## Sr3Hf2S7 (strontium hafnium sulfide) [P-1, no. 2]
ML-DFT-r2SCAN results
r2SCAN-calculated ε_inf: 6.17